Surrogate-model predictions for materials that may not exist

## HgGaBr<sub>4</sub> (space group P-1, No. 2)
ML-r2SCAN+rVV10 results
hole effective mass: 3.19 m0

## ThONH (space group P2<sub>1</sub>/m, No. 11)
ML-r2SCAN+U results
hole effective mass: 1.17 m0

## LiMn6(N3O10)(N2O7)2 (space group C2)
ML-r2SCAN+U results
hole effective mass: 9.3 m0

## PtAu2F8 (space group P-1)
ML-r2SCAN+rVV10 results
hole effective mass: 4.7 m0

## Cs<sub>3</sub>Rb<sub>3</sub>Be<sub>4</sub>Cd<sub>2</sub>Sb<sub>6</sub> (space group P1, No. 1)
ML-r2SCAN+rVV10 results
hole effective mass: 0.74 m0

## Se13H10Y2O3 (space group P-1)
ML-r2SCAN+rVV10 results
hole effective mass: 3.13 m0

## C<sub>8</sub>H<sub>20</sub>N<sub>2</sub>O<sub>2</sub>Sn (space group Fdd2, No. 43)
ML-r2SCAN+rVV10 results
hole effective mass: 7.1 m0

## YBiO3 (space group R3m)
ML-r2SCAN+rVV10, without spin-orbit coupling, averaged at 300 K, over all directions results
direction-averaged hole mass: 2.87 m0

## C<sub>15</sub>H<sub>12</sub>Cl<sub>2</sub>N<sub>2</sub>O<sub>2</sub> (space group P-1, No. 2)
ML-r2SCAN+rVV10 results
hole effective mass: 8.6 m0

## ZnGa<sub>2</sub>GeN<sub>4</sub> (space group Cc, No. 9)
ML-DFT (r2SCAN) results
hole effective mass: 1.13 m0

## K7Cd3Br13 (space group I4/mcm)
ML-r2SCAN+rVV10 results
hole effective mass: 5.0 m0

## Na<sub>2</sub>CdSiTe<sub>2</sub>Se<sub>2</sub> (space group C2, No. 5)
ML-r2SCAN+rVV10 results
hole effective mass: 0.86 m0

## LiCeBiS<sub>4</sub> (space group Imma, No. 74)
ML-r2SCAN+rVV10 results
hole effective mass: 1.16 m0

## CaSc<sub>4</sub>Po<sub>2</sub>Pb<sub>4</sub>Se<sub>9</sub> (space group P-1, No. 2)
ML-r2SCAN+rVV10 results
hole effective mass: 0.37 m0

## Ca<sub>2</sub>Y<sub>6</sub>Ti<sub>2</sub>InO<sub>16</sub> (space group P-1, No. 2)
ML-r2SCAN+U results
hole effective mass: 16.0 m0

## Be<sub>3</sub>CaSb<sub>2</sub>O<sub>9</sub> (space group C2/c, No. 15)
ML-DFT (r2SCAN) results
hole effective mass: 4.2 m0

## Sr<sub>4</sub>SnI<sub>4</sub> (space group C2/m, No. 12)
ML-r2SCAN+rVV10 results
hole effective mass: 0.66 m0

## Ca3GeCl8 (space group R-3m)
ML-r2SCAN+rVV10 results
hole effective mass: 2.37 m0

## C<sub>9</sub>H<sub>7</sub>NS (space group P2<sub>1</sub>2<sub>1</sub>2<sub>1</sub>, No. 19)
ML-r2SCAN+rVV10 results
hole effective mass: 6.7 m0

## Y<sub>2</sub>MoO<sub>5</sub>(O<sub>2</sub>) (space group Cc, No. 9)
ML-r2SCAN+rVV10 results
hole effective mass: 8.2 m0

## In<sub>3</sub>Te<sub>3</sub>AsSe<sub>3</sub> (space group P2<sub>1</sub>2<sub>1</sub>2, No. 18)
ML-r2SCAN+rVV10 results
hole effective mass: 1.21 m0

## Na6CaBr8 (space group Fm-3m)
ML-r2SCAN+rVV10 results
hole effective mass: 2.85 m0

## C<sub>11</sub>H<sub>17</sub>N<sub>3</sub>O<sub>4</sub>Th (space group P-1, No. 2)
ML-r2SCAN+rVV10 results
hole effective mass: 9.0 m0

## Cs<sub>2</sub>PoCl<sub>6</sub> (space group I4mm, No. 107)
ML-r2SCAN+rVV10 results
hole effective mass: 2.65 m0

## Cu<sub>3</sub>Ta<sub>7</sub>O<sub>19</sub> (space group P6<sub>3</sub>, No. 173)
ML-r2SCAN+U results
hole effective mass: 6.6 m0

## Rb<sub>3</sub>Ga<sub>3</sub>GePd<sub>2</sub>O<sub>12</sub> (space group I-4, No. 82)
ML-DFT (r2SCAN) results
hole effective mass: 8.0 m0

## Tl<sub>6</sub>SrBr<sub>8</sub> (space group Fm-3m, No. 225)
ML-r2SCAN+rVV10 results
hole effective mass: 0.62 m0

## BaMoF<sub>7</sub> (space group P2<sub>1</sub>/c, No. 14)
ML-r2SCAN+U results
hole effective mass: 27.6 m0

## lanthanum tantalum oxynitride (LaTaON<sub>2</sub>) (space group Fmmm, No. 69)
ML-DFT (r2SCAN) results
hole effective mass: 0.80 m0

## Hg<sub>2</sub>FeNbO<sub>6</sub> (space group P2<sub>1</sub>/c, No. 14)
ML-DFT (r2SCAN) results
hole effective mass: 2.16 m0

## C<sub>9</sub>H<sub>15</sub>N<sub>3</sub>O<sub>6</sub>S (space group P-1, No. 2)
ML-r2SCAN+rVV10 results
hole effective mass: 11.0 m0

## MgGaF5 (space group P21/c)
ML-r2SCAN+U results
hole effective mass: 14.2 m0